Machine-learning estimates, not calculations

Calculations on a complex of substitutional N on the O sublattice and an extra, interstitial Si atom in alpha-quartz SiO2 in P3221 with surrogate HSE06 yield a binding energy for N_O(0) + Si_i(+2) → N_O–Si_i(+2) of 1.95 eV.
Calculations on substitutional As on the O sublattice paired with Fe replacing a Hf atom in polar orthorhombic HfO2 with ML-estimated HSE06 (remark: shallow levels aren't counted) yield a (+4/+3) level measured from the valence band maximum of 1.6 eV.
With ML-estimated HSE06, we obtain for interstitial Fe next to interstitial K in diamond a binding energy (positive if they attract) (between neutral defects) of 2.5 eV.
Calculations on an interstitial carbon atom next to an interstitial vanadium atom in diamond cubic Si in Fd$\bar{3}$m with estimated HSE06 hybrid DFT yield a binding energy of the complex (C$_{\mathrm{i}}^{0}$ + vanadium$_{\mathrm{i}}^{0}$ ⇌ (C$_{\mathrm{i}}$-vanadium$_{\mathrm{i}}$)$^{0}$, isolated defects minus complex) of 2.29 eV.
With ML-HSE06, we obtain for Cd on Ga's site next to Sc on Ga's site in zinc-blende GaAs a binding energy (attraction positive) for Cd_Ga(-1) + Sc_Ga(0) → Cd_Ga–Sc_Ga(-1) of 0.01 eV.
With ML-HSE06, we obtain for the Zn_Si-C_i complex in 4H-SiC a binding energy of the complex formed via Zn_Si(-1) + C_i(+2) → Zn_Si–C_i(+1) of 2.67 eV.
With ML-predicted HSE06, we obtain for Nb atom at an interstitial site, q = +2 in rutile SnO2 a kinetic barrier to long-range diffusion of 1.49 eV.
With ML-estimated HSE06, we obtain for B replacing a Mg atom paired with a C atom occupying an O site in MgO in Fm-3m a binding energy for B_Mg(+1) + C_O(+2) → B_Mg–C_O(+3) of 2.84 eV.
Calculations on one H atom in an interstitial position directly beside the K interstitial in β-Ga2O3 with estimated HSE06 (remark: shallow levels aren't counted) yield a transition level above valence band (+2/0) of 4.11 eV.
With estimated HSE06, we obtain for Mn occupying one Ga site and the Mn_Ga substitutional defect side by side in wurtzite GaN (remark: shallow levels aren't counted) a transition level above valence band (-1/-2) of 2.3 eV.
With ML-HSE06, we obtain for the Mg_W-F_i complex in 2H-WS2 (remark: shallow levels aren't counted) a transition level above valence band (-2/-3) of 1.26 eV.
With surrogate r2SCAN, we obtain for the +1 state of mobile interstitial Re in Si2N2O (orthorhombic) a migration barrier of 0.84 eV.
Calculations on the Fe_Ga-Si_Ga pair in zinc-blende GaP in F-43m with surrogate HSE06 yield a binding energy of the neutral pair of 1.83 eV.
With ML-predicted HSE06, we obtain for a vacancy of La next to interstitial Co in rhombohedral LaAlO3 in R-3c a binding energy (positive if they attract) (v_La(-2) + Co_i(+3) → v_La–Co_i(+1)) of 3.34 eV.
Calculations on interstitially diffusing I, q = -1 in MoS2 (bulk 2H) with ML-estimated HSE06 yield a kinetic barrier to long-range diffusion of 1.09 eV.
With ML-HSE06, we obtain for a complex of Hf on the Al sublattice and Li at a site normally held by Al at nearest-neighbour separation in corundum (Al2O3) (remark: shallow levels aren't counted) a 0/-1 ionization level above the VBM of 1.08 eV.